Calculated results with some random noise added

Calculations on carbon incorporated on the nitrogen sublattice adjacent to indium incorporated on the gallium sublattice in hexagonal GaN with approximate HSE06 (remark: C_N–In_Ga(+5) may not be converged) yield an ε(3+/5+) − Ev of -0.4 eV.

With approximate HSE06, we obtain for the oxygen vacancy adjacent to hydrogen in an interstitial position in m-HfO2 an Ec − ε(2-/-) of -0.18 eV.

With approximate HSE06, we obtain for phosphorus incorporated on the silicon sublattice adjacent to phosphorus incorporated on the silicon sublattice in zinc blende SiC a binding energy Eb (positive means attraction) for EF = Ev + Eg/2 of -1.12 eV.

With approximate HSE06, we obtain for As on Ga's site next to Si on Ga's site in zinc-blende GaAs (F-43m) an ε(2+/3+) − Ev of -0.09 eV.

With approximate HSE06, we obtain for a substitutional antimony dopant adjacent to a substitutional zinc dopant in Si-I a binding energy Eb (positive means attraction) for n-type limit, EF = Ec of 1.54 eV.

With approximate HSE06, we obtain for Nb on Zr's site next to interstitial F in monoclinic ZrO2 (P21/c) (remark: Nb_Zr–F_i(+2) can rearrange into a lower defect; Nb_Zr–F_i(+2) is lower with its parts further apart; Nb_Zr–F_i can rearrange into a lower defect; the host may rearrange around Nb_Zr–F_i(+2)) an ε(+/2+) − Ev of 0.04 eV.

Calculations on aluminum incorporated on the gallium sublattice adjacent to nitrogen incorporated on the oxygen sublattice in monoclinic Ga2O3 with approximate HSE06 (remark: Al_Ga–N_O(+4) has rearranged away from the named sites; the host may rearrange around Al_Ga–N_O(+4)) yield a binding energy Eb (positive means attraction) for Al_Ga⁰ + N_O⁴⁺ -> (Al_Ga-N_O)⁴⁺ of 0.31 eV.

Calculations on aluminum incorporated on the yttrium sublattice adjacent to zirconium incorporated on the yttrium sublattice in bixbyite Y2O3 with approximate HSE06 yield an ε(0/+) − Ev of 5.21 eV.

Calculations on ruthenium diffusing interstitially in rutile GeO2 (doubly positive) with approximate HSE06 yield a migration energy along [1 0 0] of 3.07 eV.

With approximate HSE06, we obtain for migration of the Al_B–V_B pair in zinc blende BN (triply negative) an energy barrier for three-dimensional migration of 3.9 eV.

With approximate HSE06, we obtain for carbon incorporated on the oxygen sublattice adjacent to hydrogen in an interstitial position in alpha-quartz SiO2 (P3_221, no. 154) a binding energy Eb (positive means attraction) for neutral pair from neutral constituents of 5.92 eV.

Calculations on gallium incorporated on the aluminum sublattice adjacent to silicon incorporated on the aluminum sublattice in theta-Al2O3 (C2/m, no. 12) with approximate HSE06 yield an Ec − ε(-/+) of 0.46 eV.

Calculations on C on O's site next to Ga on Hf's site in HfZrO4 (Pc) (an ordered alloy) with approximate HSE06 yield an ε(3-/+) − Ev of 3.48 eV.

Calculations on B migration by the vacancy mechanism in In2O3 (Ia-3) (bixbyite, on In's site, paired with a vacancy of In, charge -3) with approximate r2SCAN yield an energy barrier for three-dimensional migration of 2.58 eV.

Calculations on boron incorporated on the aluminum sublattice adjacent to yttrium incorporated on the aluminum sublattice in wurtzite AlN with approximate HSE06 yield a binding energy Eb (positive means attraction) for B_Al⁰ + Y_Al⁰ -> (B_Al-Y_Al)⁰ of 0.13 eV.

With approximate HSE06, we obtain for B on Mg's site in MgO (Fm-3m) an ε(0/+) − Ev of 6.03 eV.